# Values estimated by a neural network for known or invented materials

Calculations on trigonal RbZrCuTe₂Se₁₀S (space group P3) (absolute temperature 300 K) with ML-r2SCAN+rVV10 yield a lattice contribution to thermal conductivity in the isotopically pure limit of 0.41 W m-1 K-1.

With ML-r²SCAN, we obtain for Ba2PaBi3 (space group Fddd) (at 300 K) a lattice contribution to thermal conductivity in the isotopically pure limit of 1.88 W m-1 K-1.

Calculations on monoclinic GaInSe₃ (space group Cc) (absolute temperature 300 K) with ML-r2SCAN+rVV10 yield a lattice contribution to thermal conductivity in the isotopically pure limit of 3.05 W m-1 K-1.

With ML-r²SCAN, we obtain for triclinic CsMg₂GeAuSe₇ (space group P1̄) a κL (avg., isotopically pure, 300 K, r2SCAN-BTE) of 0.57 W m-1 K-1.

With ML-r2SCAN+rVV10, we obtain for triclinic CrSe₃ (space group P1) a κL (avg., isotopically pure, 300 K, r2SCAN-BTE) of 4.6 W m-1 K-1.

With ML-r2SCAN+rVV10, we obtain for orthorhombic Cd₂ZnTe₂S (space group Cmc2₁) a κL (avg., isotopically pure, 300 K, r2SCAN-BTE) of 3.8 W m-1 K-1.

Calculations on orthorhombic Sn₂SeO (space group Pmc2₁) with ML-r2SCAN+rVV10 yield a κL (avg., isotopically pure, 300 K, r2SCAN-BTE) of 2.43 W m-1 K-1.

With ML-r²SCAN, we obtain for orthorhombic Sr₂MnN₃ (space group Cmce) (absolute temperature 300 K) a lattice contribution to thermal conductivity in the isotopically pure limit of 3.6 W m-1 K-1.

Calculations on monoclinic MgBeTl₂Si₂H₂O₈ (space group C2/c) (absolute temperature 300 K) with ML-r²SCAN yield a lattice contribution to thermal conductivity in the isotopically pure limit of 1.07 W m-1 K-1.

Calculations on triclinic La₄TaAgTe₄O₁₀ (space group P1̄) (absolute temperature 300 K) with ML-r²SCAN yield a lattice contribution to thermal conductivity in the isotopically pure limit of 1.96 W m-1 K-1.

With ML-r²SCAN, we obtain for tetragonal SrSm₃Ta₂W₃N₁₃ (space group P4̄b2) (absolute temperature 300 K) a lattice contribution to thermal conductivity in the isotopically pure limit of 3.8 W m-1 K-1.

Calculations on tetragonal K₇O₂ICl₂ (space group I4/mmm) (absolute temperature 300 K) with ML-r²SCAN yield a lattice contribution to thermal conductivity in the isotopically pure limit of 0.70 W m-1 K-1.

With ML-r²SCAN, we obtain for Ca2OTe (space group Pmmn) a κL (avg., isotopically pure, 300 K, r2SCAN-BTE) of 4.2 W m-1 K-1.

Calculations on triclinic Y₃Cr₃GaCo₂Bi₄O₂₃ (space group P1̄) (absolute temperature 300 K) with ML-r2SCAN+U yield a lattice contribution to thermal conductivity in the isotopically pure limit of 2.04 W m-1 K-1.

With ML-r²SCAN, we obtain for hexagonal perovskite Ba₅Nb₄O₁₅ a κL (avg., isotopically pure, 300 K, r2SCAN-BTE) of 2.61 W m-1 K-1.

With ML-r²SCAN, we obtain for trigonal YHfSbO₆ (space group P3̄1c) (absolute temperature 300 K) a lattice contribution to thermal conductivity in the isotopically pure limit of 9.0 W m-1 K-1.